These calculated values have been blurred a little, so none is exact

crystal & space group & case & theory & result \\
\hline
gallium mononitride & - & substitutional Ge on the Ga site complexed with substitutional C on the Ga site (Ge$_{Ga}$–C$_{Ga}$) & approximate HSE06 & (2+/+) defect level above the top of the valence band 2.55 eV \\
4H-carborundum & P6$_{3}$mc & substitutional P on the Si site complexed with substitutional Mg on the Si site (P$_{Si}$–Mg$_{Si}$) & approximate HSE06 & (+/0) defect level above the top of the valence band 0.51 eV \\